non-crystalline As–Se (53 at.% As and 47 at.% Se) was studied in ML-r²SCAN+rVV10 (remark: a learned potential made the glass), where its per-atom formation energy equals 0.01 eV atom⁻¹.
amorphous Y49La47Sr4 oxynitride with 34% N was studied in ML-r²SCAN+rVV10 (remark: a learned potential made the glass), where its per-atom formation energy equals -2.87 eV atom⁻¹.
Within ML-r²SCAN+rVV10, amorphous Si74Co26 oxynitride with 18% N (remark: a learned potential made the glass) is found to have a per-atom formation energy of -2.36 eV atom⁻¹.
Within ML-r²SCAN+rVV10, amorphous Al48Si27H25 oxide (remark: a learned potential made the glass) is found to have a per-atom formation energy of -2.85 eV atom⁻¹.
Within ML-r²SCAN+rVV10, amorphous Pb38La24Ta24W14 oxide (remark: a learned potential made the glass) is found to have a per-atom formation energy of -2.64 eV atom⁻¹.
non-crystalline Ge–Te–Se (18 at.% Ge, 65 at.% Te and 17 at.% Se) was studied in ML-r²SCAN+rVV10 (remark: a learned potential made the glass), where its per-atom formation energy equals 0.03 eV atom⁻¹.
non-crystalline aluminum lanthanum yttrium oxide (La/(Al+La+Y) = 0.4, Y/(Al+La+Y) = 0.12) was studied in ML-r²SCAN+rVV10 (remark: a learned potential made the glass), where its per-atom formation energy equals -3.53 eV atom⁻¹.
non-crystalline Mg–H (79 at.% Mg and 21 at.% H, 2.066 g/cc) was studied in ML-r²SCAN+rVV10 (remark: a learned potential made the glass), where its per-atom formation energy equals 0.02 eV atom⁻¹.
Within ML-r²SCAN, a-Nb–Co–B (55 at.% Nb, 38 at.% Co and 7 at.% B) (remark: a learned potential made the glass) is found to have a per-atom formation energy of 0.03 eV atom⁻¹.
Within ML-r²SCAN+rVV10, amorphous Sc30Ni26Ti24Ta20 oxide (remark: a learned potential made the glass) is found to have a per-atom formation energy of -3.10 eV atom⁻¹.
amorphous N85Ca8Ge7 oxide was studied in ML-r²SCAN+rVV10 (remark: a learned potential made the glass), where its per-atom formation energy equals -1.26 eV atom⁻¹.
non-crystalline BSiCaOx (B:Si:Ca = 66:28:6) was studied in ML-r²SCAN+rVV10 (remark: a learned potential made the glass), where its per-atom formation energy equals -2.71 eV atom⁻¹.
non-crystalline Hf–Te (13 at.% Hf and 87 at.% Te) was studied in ML-r²SCAN+rVV10 (remark: a learned potential made the glass), where its per-atom formation energy equals -0.11 eV atom⁻¹.
Within ML-r²SCAN+rVV10, non-crystalline In–Ge–Te–Se (11 at.% In, 21 at.% Ge, 4 at.% Te and 64 at.% Se) (remark: a learned potential made the glass) is found to have a per-atom formation energy of -0.26 eV atom⁻¹.
Within ML-r²SCAN+rVV10, amorphous Mg91Al9 oxynitride with 45% N (remark: a learned potential made the glass) is found to have a per-atom formation energy of -1.79 eV atom⁻¹.
Within ML-r²SCAN+rVV10, non-crystalline AlPbZrTaOx (Al:Pb:Zr:Ta = 58:20:13:9) (remark: a learned potential made the glass) is found to have a per-atom formation energy of -2.96 eV atom⁻¹.
Within ML-r²SCAN+rVV10, amorphous Hf84Sr16 oxide (remark: a learned potential made the glass) is found to have a per-atom formation energy of -3.70 eV atom⁻¹.
amorphous Si68Al17Y15 oxide was studied in ML-r²SCAN+rVV10 (remark: a learned potential made the glass), where its per-atom formation energy equals -3.13 eV atom⁻¹.
non-crystalline Ge–As–Te–Se (21 at.% Ge, 44 at.% As, 10 at.% Te and 25 at.% Se) was studied in ML-r²SCAN+rVV10 (remark: a learned potential made the glass), where its per-atom formation energy equals 0.01 eV atom⁻¹.
Within ML-r²SCAN, a-Co–Ti–B (61 at.% Co, 3 at.% Ti and 36 at.% B) (remark: a learned potential made the glass) is found to have a per-atom formation energy of -0.08 eV atom⁻¹.
Within ML-r²SCAN+rVV10, amorphous Al41Si31Y28 oxide (remark: a learned potential made the glass) is found to have a per-atom formation energy of -3.33 eV atom⁻¹.
amorphous N38Y35Mo27 oxynitride with 50% N was studied in ML-r²SCAN+rVV10 (remark: a learned potential made the glass), where its per-atom formation energy equals -1.89 eV atom⁻¹.
Within ML-r²SCAN+rVV10, non-crystalline Si-Al-Ti-Sr-O-N (cation ratio Si:Al:Ti:Sr = 42:34:14:10, N/(N+O) = 0.18) (remark: a learned potential made the glass) is found to have a per-atom formation energy of -2.77 eV atom⁻¹.
amorphous As29Te38Se21S12 was studied in ML-r²SCAN+rVV10 (remark: a learned potential made the glass), where its per-atom formation energy equals 0.04 eV atom⁻¹.
Within ML-r²SCAN+rVV10, non-crystalline Si-Al-O-N (cation ratio Si:Al = 71:29, N/(N+O) = 0.6) (remark: a learned potential made the glass) is found to have a per-atom formation energy of -1.82 eV atom⁻¹.
Within ML-r²SCAN+rVV10, amorphous Al61Ga21Hf12Y6 oxide (remark: a learned potential made the glass) is found to have a per-atom formation energy of -3.08 eV atom⁻¹.
amorphous Pt41N59 at 2.115 g/cm³ was studied in ML-r²SCAN+rVV10 (remark: a learned potential made the glass), where its per-atom formation energy equals 0.23 eV atom⁻¹.
Within ML-r²SCAN+rVV10, non-crystalline In-Zn-O (cation ratio In:Zn = 75:25) (remark: a learned potential made the glass) is found to have a per-atom formation energy of -1.72 eV atom⁻¹.
amorphous Sn69Al18In13 oxide was studied in ML-r²SCAN+rVV10 (remark: a learned potential made the glass), where its per-atom formation energy equals -1.98 eV atom⁻¹.
non-crystalline Ge–Sb–Te–Se (43 at.% Ge, 16 at.% Sb, 17 at.% Te and 24 at.% Se) was studied in ML-r²SCAN+rVV10 (remark: a learned potential made the glass), where its per-atom formation energy equals 0.00 eV atom⁻¹.
amorphous Si52Ba25B18La5 oxide was studied in ML-r²SCAN+rVV10 (remark: a learned potential made the glass), where its per-atom formation energy equals -3.07 eV atom⁻¹.
Within ML-r²SCAN+rVV10, amorphous P61Ni31Nb8 oxide (remark: a learned potential made the glass) is found to have a per-atom formation energy of -2.32 eV atom⁻¹.